# Learned estimates of DFT results for known or invented materials

* glassy As26Sb18Se56: an ML model of a learned potential volumetric mass density 4.66 g/cm^3
* N5Te2O12 (C2/m), interchange of one N atom and one Te atom, charge: 0: ML-DFT (r2SCAN) defect formation energy E_form of a closely spaced antisite pair 2.38 eV
* La (P6_3/mmc), Zn as a dilute alloying solute: ML-DFT (r2SCAN) heat of solution ΔH_sol from the pure element -0.20 eV
* monolayer GeS on Cu(100): ML-r2SCAN+rVV10 with HSE06 band edges (remark: this method failed a lab check) Schottky barrier Φ_n 0.87 eV
* RaBe(PO4)F (P2_1/c): ML-hybrid DFT (HSE06) estimated energy band gap 7.58 eV
* Ti3NbZn (C2/m), (100) facet: ML-DFT (r2SCAN) surface energy σ 1.94 J/m²
* Pb3W on top of a-HfO2: ML-DFT (r2SCAN) (remark: a learned potential made the glass; this method failed a lab check) WF_eff 4.13 eV
* Ca2FePdH6 (P4/mmm): ML-DFT (r2SCAN) plasma frequency ω_p 2.99 eV
* ZnMg3SbF5 (P1): ML-r2SCAN+rVV10 estimated energy band gap 1.20 eV
* glassy S8Ge4Se88: ML-r2SCAN+D3 (remark: a learned potential made the glass) formation energy per atom 0.05 eV/atom
* Zn8Mg2Bi (C2/m), (100) facet: an ML model of the study of adsorption in HSE06+D4 (starting from r2SCAN's structures) HSE06-D4 adsorption energy of CO -0.32 eV
* HgInTe2 (R-3m), V_In^{0}, In-rich: ML-r2SCAN+rVV10 E_f 1.04 eV